Approximate values: calculated results with some random noise added.

Q: What is the approximate HSE06 dopant energy at the interface relative to that in bulk GaAs for substitutional Sb on the As site at the In₀.₂₅Ga₀.₇₅As/GaAs(001) interface (1.56 × 10¹⁴ atoms per square centimeter)? A: about 0.0 eV.
Turning to substitutional Te on the As site at the In₀.₂₅Ga₀.₇₅As/GaAs(001) interface (0.78 × 10¹⁴ atoms per square centimeter), the approximate r2SCAN dopant energy at the interface relative to that in bulk GaAs amounts to -0.07 eV.
For GaP on Si(001) with C incorporated on Si sites at the interface (0.84 × 10¹⁴ atoms per square centimeter), we find the approximate r2SCAN E(impurity at interface) − E(impurity in bulk Si) to be -0.44 eV.
In this work, the E(impurity at interface) − E(impurity in bulk Si) for the Si-on-Si₀.₇₅Ge₀.₂₅(001) heterojunction with C incorporated on an interfacial Ge or Si lattice site (1.66 × 10¹⁴ atoms per square centimeter) (remark: the alloy is an ordered stand-in) at the approximate HSE06 level is about -0.03 eV.
The approximate r2SCAN number for the E(impurity at interface) − E(impurity in bulk Ge) of interstitial Li at the GaAs/Ge(001) interface (0.78 × 10¹⁴ atoms per square centimeter) is -0.06 eV.
If you need the dopant energy at the interface relative to that in bulk In₀.₅Al₀.₅As for sulfur substituted for arsenic or phosphorus at the interface between In₀.₅Al₀.₅As and the InP(001) substrate (1.43 × 10¹⁴ atoms per square centimeter), approximate HSE06 gives about -0.09 eV.
The E(impurity at interface) − E(impurity in bulk Si) obtained with approximate r2SCAN for the Si₀.₇₅Ge₀.₂₅/Si(001) heterostructure with an interfacial Ge or Si atom replaced by Sb (0.84 × 10¹⁴ atoms per square centimeter) (remark: the alloy is an ordered stand-in) is -0.08 eV.
If you need the E(impurity at interface) − E(impurity in bulk Ge) for Te in place of Ge at the interface of GaAs on Ge(001) (1.55×10¹⁴ per cm²), approximate r2SCAN gives -0.2 eV.
The dopant energy at the interface relative to that in bulk Si₀.₅Ge₀.₅ obtained with approximate HSE06 for the Si₀.₅Ge₀.₅/Si(001) heterostructure with an interfacial Ge or Si atom replaced by S (1.69 × 10¹⁴ atoms per square centimeter) (remark: the alloy is an ordered stand-in) is about -0.03 eV.
The approximate r2SCAN number for the dopant energy at the interface relative to that in bulk Si₀.₇₅Ge₀.₂₅ of interstitial H at the Si₀.₇₅Ge₀.₂₅/Si(110) interface (1.19 × 10¹⁴ atoms per square centimeter) (remark: the alloy is an ordered stand-in) is about 0.01 eV.
The approximate r2SCAN data give the E(impurity at interface) − E(impurity in bulk Si) for the Si₀.₇₅Ge₀.₂₅/Si(110) heterostructure with an interfacial Ge or Si atom replaced by S (0.6 × 10¹⁴ atoms per square centimeter) (remark: the alloy is an ordered stand-in) as about -0.1 eV.
For reference, the approximate r2SCAN E(impurity at interface) − E(impurity in bulk Ge) for interstitial Cu at the GaAs/Ge(001) interface (0.78 × 10¹⁴ atoms per square centimeter) (remark: another sort of site lies lower) is about -0.2 eV.
Question: For C in place of Ge or Si at the interface of Si0.5Ge0.5 on Si(111) (1.95×10¹⁴ per cm²) (remark: the alloy is an ordered stand-in), what is the dopant energy at the interface relative to that in bulk Si₀.₅Ge₀.₅ in approximate HSE06? Answer: -0.09 eV.
Based on approximate HSE06, the dopant energy at the interface relative to that in bulk Si₀.₂₅Ge₀.₇₅ for In in place of Ge or Si at the interface of Ge on Si0.25Ge0.75(001) (1.59×10¹⁴ per cm²) (remark: the alloy is an ordered stand-in) is estimated at -0.1 eV.
Result for the Br interstitial at the interface between Ge and the Si(111) substrate (1.95 × 10¹⁴ atoms per square centimeter) (remark: another sort of site lies lower), approximate r2SCAN level, E(impurity at interface) − E(impurity in bulk Si): about -0.4 eV.
